Estimated by a model fitted to DFT

We ran ML-r²SCAN on interstitial C (C_i) diffusion in Si (q = +2) and found that its migration barrier is 0.77 eV.